Machine-learning estimates, not calculations

* Fm-3m VH2(110) on P-3m1 Ni2In3(10-10): surrogate r2SCAN+rVV10 ideal work of separation 2.47 J/m^2
* Ni<sub>3</sub>Sn<sub>4</sub>(20-1)/ZrGe(001): surrogate r2SCAN+rVV10 ideal work of separation 2.49 J/m^2
* ScS(100)/Sb<sub>2</sub>Se<sub>3</sub>(100): surrogate r2SCAN+rVV10 (remark: this method failed a lab check: work of separation) ideal work of separation 0.72 J/m^2
* SrCN<sub>2</sub>(01-12)/CuGaSe<sub>2</sub>(110): surrogate r2SCAN+rVV10 ideal work of separation 0.91 J/m^2
* WC(10-11)/W<sub>2</sub>B(101): surrogate r2SCAN+rVV10 ideal work of separation 6.1 J/m^2
* TaO<sub>2</sub>(100)/IrO<sub>2</sub>(100): surrogate r2SCAN+rVV10 ideal work of separation 2.79 J/m^2
* P4/mmm TiAl(101) on P4/mmm NbRu(101): surrogate r2SCAN+rVV10 ideal work of separation 4.22 J/m^2
* Pb(111)/RbTbSe<sub>2</sub>(10-14): surrogate r2SCAN+rVV10 (remark: this method failed a lab check: work of separation) ideal work of separation 0.41 J/m^2
* Pm-3n Mo3Ga(110) on P4/mbm Hf3Si2(110): surrogate r2SCAN+rVV10 ideal work of separation 5.08 J/m^2
* ScPt(111)/CrB<sub>4</sub>(001): surrogate r2SCAN+rVV10 ideal work of separation 3.19 J/m^2
* MgAg(110)/TaN(10-11) (P-62m): surrogate r2SCAN+rVV10 ideal work of separation 2.18 J/m^2
* Au(110)/CuAl(10-1): surrogate r2SCAN+rVV10 ideal work of separation 3.09 J/m^2
* Zr<sub>3</sub>Al<sub>3</sub>C<sub>5</sub>(0001)/BAs(111)A: surrogate r2SCAN+rVV10 (remark: this method failed a lab check: work of separation) ideal work of separation 2.62 J/m^2
* GaO<sub>2</sub>H(100)/BP(100): surrogate r2SCAN+rVV10 ideal work of separation 1.54 J/m^2
* LiB<sub>3</sub>O<sub>5</sub>(100)/SrMoO<sub>4</sub>(112): surrogate r2SCAN+rVV10 ideal work of separation 0.84 J/m^2
* C2/m Hf2Te(100) on Cmcm CrB(111): surrogate r2SCAN+rVV10 ideal work of separation 2.72 J/m^2
* Pnma Ir2Si(001) on P63/mmc La(0001): surrogate r2SCAN+rVV10 ideal work of separation 3.89 J/m^2
* C40-structured VSi<sub>2</sub>(11−21)–Cu(001) interface: surrogate r2SCAN+rVV10 (remark: this method has passed no lab check, and failed one on pairs that react) ideal work of separation 3.09 J/m^2
* cubic NbN(100)/Sc<sub>3</sub>InN(110): surrogate r2SCAN+rVV10 ideal work of separation 1.94 J/m^2
* Na(100)/SrMg(100): surrogate r2SCAN+rVV10 ideal work of separation 0.88 J/m^2
* hexagonal Co(10-10)/BaCu<sub>2</sub>S<sub>2</sub>(100): surrogate r2SCAN+rVV10 (remark: this method failed a lab check: work of separation) ideal work of separation 2.4 J/m^2
* P63/mmc YSF(0001) on R-3m Ba2NF(0001): surrogate r2SCAN+rVV10 ideal work of separation 1.32 J/m^2
* R-3m TlSbTe2(0001) on C2221 Y3TaO7(110): surrogate r2SCAN+rVV10 ideal work of separation 0.33 J/m^2
* NiAl(110)/CuAl<sub>2</sub>(101): surrogate r2SCAN+rVV10 ideal work of separation 2.97 J/m^2